* Sr2MgBiSb in Cmc2_1, samarium substitutional on strontium: ML-r2SCAN+rVV10 with HSE06 band edges (remark: further charges may be stable; 4f levels left out) charge-state transition level (1+/0) referenced to the VBM 1.2 eV
* 1L MoSi2N4 on a Ga(010) electrode: ML-r2SCAN+rVV10 Wad (unrelaxed) 0.3 J m⁻²
* MgPd(110) (Pm-3m) on top of RuSi(100) (P2_13): ML-r2SCAN+rVV10 with HSE06 band edges (remark: this method failed a lab check) Ec − EF at the interface 0.4 eV
* Hf2W8Mn5 in P42/mnm, (201) surface: ML-DFT (r2SCAN) surface formation energy 2.9 J m⁻²
* Ac6Ce4Ru2C10N3 in C2/m: ML-hybrid DFT (HSE06) estimated bandgap energy 0.0 eV
* CuGeIrS4 in Imma, (101) surface, from the bulk band edges: ML-DFT (r2SCAN) VBM depth below vacuum 5.3 eV
* Ta3Nb9Ag4Ge8S12 in F-43m: ML-DFT (r2SCAN) free-carrier plasma frequency 1.5 eV
* (Gd,Ga)Ox-inserted amorphous SiO2/HfO2 (inserted cations: 75% Gd, 25% Ga): ML-DFT (r2SCAN) (remark: a learned potential made the glass; this method failed a lab check; the HfO2 is largely crystalline) threshold-voltage change (ΔVTH) -0.35 V
* Mg2Zr4Sc3Ni3 in P-62m: ML-DFT (r2SCAN) heat of formation -0.2 eV/atom
* amorphous P50Ti16Se34: ML-r2SCAN+rVV10 (remark: a learned potential made the glass) mass per unit volume 3.7 g cm⁻³
* LuIr2(111) (Fd-3m) on top of As2O5(101) (P2_12_12_1): ML-r2SCAN+rVV10 with HSE06 band edges (remark: this method failed a lab check) Ec − EF at the interface 0.1 eV
* CoLa2 in Pnma, (210) surface: ML-RPBE Ead of H using RPBE -0.6 eV
* Ta2Se/Si(110) Schottky junction, with interfacial Mo: ML-DFT (r2SCAN) interface energy E_int 0.5 J m⁻²
* K3Cs2TlBr6 in C2/m: ML-r2SCAN+rVV10 hole effective mass mh* 5 m_0
* CaLaCeMgH10 in I41md: ML-DFT (r2SCAN) shear modulus μ 40 GPa
* 68.1SiO2–25.5SrO–6.4Ta2O5 glass (mol%): ML-hybrid DFT (HSE06) (remark: a learned potential made the glass) estimated bandgap with tail states 5.3 eV